# Values estimated by a neural network for materials that may not exist (not first-principles results)

ML-HSE06 run on strontium vanadium oxide Sr₅V₃O₁₃ (space group #176) finished: electronic permittivity = 3.14
ML-r2SCAN+U run on Li₂MnS₂O₈ (space group #161) (remark: without LO-TO splitting) finished: top optical phonon = 1219 cm-1
ML-r2SCAN with HSE06 band edges run on ScAg on a diamond (111) substrate (remark: this method failed a lab check) finished: electron barrier = 4.12 eV
ML-RPBE run on Ni₁₄Cr₄Ge₁₀B₅ (space group #72), (110) facet finished: adsorption energy of OH by RPBE = -0.31 eV
ML-HSE06 run on calcium hafnium iridium oxide CaHfIrO₆ (space group #163) finished: electronic permittivity = 5.14
ML-r²SCAN run on intermetallic MnRhAl₁₂ (space group #38), (010) facet finished: surface energy = 1.26 J/m2
ML-HSE06 with spin-orbit coupling where it matters, averaged at 300 K, over all directions run on MoAgH₂SI₃ (space group #9), carriers: holes finished: mean hole mass in HSE06 = 0.97 mₑ
ML-r2SCAN with HSE06 band edges run on ordered K₂Hg₀.₅Cd₀.₅As₀.₅P₀.₅ (space group #160), Se(P) (remark: further charges may be stable) finished: transition level above valence band (0/-1) = 1.35 eV
ML-HSE06 run on yttrium scandium oxide Y₄Sc₂O₉ (space group #12) finished: estimated band gap = 5.36 eV
ML-r2SCAN+rVV10 run on Pn3̄m silver oxide (110) deposited on Fm3̄m potassium chloride (110) (remark: this method failed a lab check) finished: work of separation = 0.72 J/m²
ML-r2SCAN with HSE06 band edges run on copper tungsten oxide Cu₂WO₄ (space group #36), W(Cu), in the growth that favours it most (remark: further charges may be stable) finished: formation energy with Fermi level in mid gap = 4.72 eV
ML-r2SCAN with HSE06 band edges run on Ga₂In₂MgSiAs₆ (space group #121), V(Si) (remark: further charges may be stable) finished: transition level above valence band (0/-1) = 1.06 eV
ML-r²SCAN run on KRbNi12BiWO16 (space group P42/nnm) finished: phonon-limited resistivity at 300 K = 39.5 μΩ cm
ML-r²SCAN run on non-crystalline GeSbTeSe (atomic ratio Ge:Sb:Te:Se = 15:22:56:7) (remark: a learned potential made the glass) finished: static dielectric constant = 36.5
ML-r²SCAN run on lanthanum zinc silicide LaZn₂Si₂ (space group #139), (001) facet finished: work function = 3.33 eV
ML-r²SCAN run on AgAu (space group Pm-3m), (110) surface finished: adsorption energy of H by r2SCAN = 0.08 eV